Surrogate-model predictions for materials that may not exist

ML-DD-r2SCANH with spin-orbit coupling run on EuBO2Br2 in P4/mbm finished: estimated band gap E_g = 2.61 eV
ML-HSE06 run on Ga2La5Te in I4/mcm finished: estimated band gap E_g = 0.00 eV
ML-HSE06 run on ZrLaNaRbO6 in C2/m finished: estimated band gap E_g = 1.49 eV
ML-HSE06 run on PaHoO4 in I41/amd (remark: 4f levels left out) finished: estimated band gap E_g = 4.51 eV
ML-HSE06 run on Sr4Ba4PI10N in C2/m finished: estimated band gap E_g = 2.71 eV
ML-HSE06 run on Ag2Ca3Sr5N3F11 in R3m finished: estimated band gap E_g = 1.20 eV
ML-HSE06 run on CrH2Se2 in C2/m finished: estimated band gap E_g = 0.83 eV
ML-HSE06 run on C6H11AlCl2O in P-1 finished: estimated band gap E_g = 6.19 eV
ML-HSE06 run on FeCr4Sr3SbO13 in I4mm finished: estimated band gap E_g = 2.87 eV
ML-DD-RSH-CAM with spin-orbit coupling run on HgHf4TeSe10 in C2/c finished: estimated band gap E_g = 1.03 eV
ML-HSE06 run on YCu3Te4 in Pmn21 finished: estimated band gap E_g = 0.00 eV
ML-HSE06 run on Zn2Ti3O8 in R-3 finished: estimated band gap E_g = 4.42 eV
ML-HSE06 run on Na3SrLiGe2S6 in P-1 finished: estimated band gap E_g = 3.51 eV
ML-HSE06 run on IrInMn2O6 in C2/m finished: estimated band gap E_g = 0.87 eV
ML-HSE06 run on TiK3Te3 in C2/m finished: estimated band gap E_g = 1.81 eV
ML-HSEsol run on Cd3Be5TlSe9 in P1 finished: estimated band gap E_g = 0.89 eV